According to ML-r2SCAN+rVV10 with HSE06 band edges, F-43m SiGe(110) on F-43m CuI(110) has a valence offset (film less substrate) of 0.81 eV. According to ML-r2SCAN+rVV10, amorphous Sn0.45In0.33Al0.19Zn0.03Ox (remark: a learned potential made the glass) has a density of 6.18 g/cm³. According to ML-DFT (r2SCAN), hexagonal Ca3Co3B6Mo2Pt7 (P6_3/mmc) has an energy of formation of -0.54 eV per atom. At the ML-HSE06+SOC level, an AlAsP (62.5% P)/InGaAs (25% In) heterostructure grown on InP(001) (remark: this method failed a lab check) shows a hole barrier from the first layer into the second of -0.60 eV. At the ML-HSE06+SOC level, an InGaAs (18.75% In)/In0.125Ga0.875As0.875Sb0.125 heterostructure grown on Al0.0625Ga0.9375P(001) (remark: this method failed a lab check) shows a hole barrier from the first layer into the second of -0.20 eV. According to ML-r2SCAN+rVV10 with HSE06 band edges, a film of P-3m1 PdTe2(0001) on F-43m CdSe(111)A (remark: this method failed a lab check) has an electron barrier of 0.63 eV. According to ML-r2SCAN+rVV10, amorphous Si-Zr-Al-O-N (cation ratio Si:Zr:Al = 62:22:16, N/(N+O) = 0.59) (remark: a learned potential made the glass) has a formation energy of -1.97 eV/atom. At the ML-DFT (r2SCAN) level, Rb4Na2Mn6O9 (Pc) shows a mean electron mass of 0.45 electron masses. At the ML-r2SCAN+rVV10 level, WSi2N4 monolayer supported on Co(10-10) shows a unrelaxed work of separation of 0.54 J/m². At the ML-DFT (r2SCAN) level, the amorphous SiO2/HfO2 interface with 3.6×10¹⁴ cations per cm² (50% Nb, 50% Lu) added as an oxide layer (remark: a learned potential made the glass; this method failed a lab check; the HfO2 is largely crystalline) shows a threshold shift of -0.064 V. At the ML model of a learned potential level, amorphous Al-Si-O-N (cation ratio Al:Si = 65:35, N/(N+O) = 0.32) shows a density of 2.86 g/cm³. According to ML-DFT (r2SCAN), monoclinic Fe5Zr3P4 (Pm) has a plasma frequency of 1.29 eV. According to ML-HSE06+SOC, a ZnSeTe (31.25% Te)/Ge heterostructure grown on Ge(110) (remark: this method failed a lab check) has an electron barrier from the first layer into the second of -0.20 eV. At the ML-r2SCAN+D3 level, amorphous Ga–Si–As–Se (8 at.% Ga, 7 at.% Si, 30 at.% As and 55 at.% Se) (remark: a learned potential made the glass) shows an estimated gap without tail states of 1.73 eV. According to ML-r2SCAN and r2SCAN+rVV10, rhombohedral Sc2La4S9 (R3) has an electronic permittivity of 6.51. At the ML-DFT (r2SCAN) level, amorphous Co69Zr22B9 (remark: a learned potential made the glass) shows a density of 8.02 g/cm³. At the ML-r2SCAN+rVV10 level, triclinic C10H11Sr3OS (P-1) shows a hole mass of 5.4 m_e. According to ML-DFT (r2SCAN), Li2GaAlO4 (Pmn21) has a hole mass of 3.8 m_e. At the ML-DFT (r2SCAN) level, the amorphous SiO2/HfO2 interface modified by an oxide layer of 75 at.% Ta and 25 at.% Pb on a cation basis (remark: a learned potential made the glass; this method failed a lab check; the HfO2 is largely crystalline) shows a threshold shift of -0.377 V. At the ML-DFT (r2SCAN) level, CrB15Se16 (Cm) shows an electronic permittivity by r2SCAN of 7.53. At the ML-r2SCAN+rVV10 level, ScTiIn8N10 (P1) shows an estimated band gap of 0.00 eV. According to ML-r2SCAN on a learned potential's paths, vacancy-mediated gold self-diffusion in orthorhombic Au6Rh6Al19Sm2 (Pmm2) (path: the easiest) has a migration barrier of 2.20 eV. At the ML-r2SCAN+rVV10 level, the (100) facet of tetragonal ZnCu2F8 (P4/mcc) shows a surface energy of 0.42 J/m². According to ML-DFT (r2SCAN), K3CeH7 (Cm) has an energy of formation of -0.36 eV per atom. According to ML-DFT (r2SCAN), orthorhombic Sn2HfO6 (Pnnm) has a shear modulus of 99 GPa. At the ML-r2SCAN+rVV10 with HSE06 band edges level, a film of Pnma CoB(110) on C2/m In2O3(100) (remark: this method failed a lab check) shows an electron barrier of -0.40 eV. According to ML-DFT (r2SCAN), tetragonal PdFeLa2C (P4/mmm) has a bulk modulus of 89 GPa. At the ML-HSE06+SOC level, Zn0.875Cd0.125Se/In0.6875Al0.3125As0.625P0.375 on InP(001) (remark: this method failed a lab check) shows an electron barrier from the first layer into the second of -0.04 eV. According to ML-hybrid DFT (HSE06), tetragonal HgCd2Zn6Mg6Se15 (I-4m2) has an estimated band gap of 2.18 eV. According to ML-DFT (r2SCAN), amorphous SiO2/HfO2 with an oxide layer of 75% Mo and 25% P (remark: a learned potential made the glass; this method failed a lab check; the HfO2 is largely crystalline) has a threshold shift of -0.292 V. At the ML-r2SCAN+U+rVV10 level, orthorhombic ordered Ba0.25Sr1.75YMnO5 (Cmcm) shows an estimated band gap of 1.60 eV. According to ML-DFT (r2SCAN), amorphous Al45La41Si14 oxide (remark: a learned potential made the glass) has an estimated gap with tail states of 4.24 eV.